Values estimated by a neural network for possibly hypothetical materials (not first-principles results):

formula & space group & system & theory & remark & result \\
\hline
glassy Sb$_{0.52}$Te$_{0.17}$Se$_{0.31}$ & - & - & ML-HSE06 & a learned potential made the glass & estimated energy gap excluding band tails 1.36 eV \\
amorphous Sb80B20 oxynitride with 67% N & - & - & ML-r2SCAN with HSE06's shift & a learned potential made the glass; this method failed a lab check & estimated Tauc optical gap 2.26 eV \\
Pnma PtSi(101) on I-42m Cu2CdSiTe4(001) & - & - & ML-r2SCAN+rVV10 with HSE06 band edges & this method failed a lab check & barrier height Φ$_{Bn}$ 0.59 eV \\
ordered Ga$_{0.5}$Al$_{0.5}$Sb & R3m, #160 & Mg-for-Ga substitution, in the growth that favours it most & ML-r2SCAN+rVV10 with HSE06 band edges & further charges may be stable & formation energy (E$_{F}$ = E$_{g}$/2) 0.38 eV \\
Hf$_{2}$ScSi$_{2}$Ni$_{2}$ & Pm, #6 & - & ML-r2SCAN & - & room-temperature resistivity 44.8 μΩ cm \\
Pt3Sn(111) on TiO2(110) (rutile structure) & - & - & ML-r2SCAN+rVV10 & this method failed a lab check & reversible work per unit area to separate the interface into two free surfaces 0.90 J/m2 \\
Cs2GeCl6 & Fm-3m & (111) surface, from the bulk band edges & ML-r2SCAN+rVV10 & - & ionization potential 6.88 eV \\
LiTm$_{2}$AlS$_{2}$O$_{3}$ & R3c, #161 & - & ML-r2SCAN & without LO-TO splitting & maximum zone-center phonon frequency (no LO-TO splitting) 785 cm-1 \\